Formula, Symmetry, Case, Functional, Result
hexagonal Sr₂MgAlN₃, "P6₃mc, no. 186", (10-12) facet, ML-r²SCAN, ionisation energy 2.25 eV
MgSe, P3221, -, ML-r2SCAN+D4, B0 42.3 GPa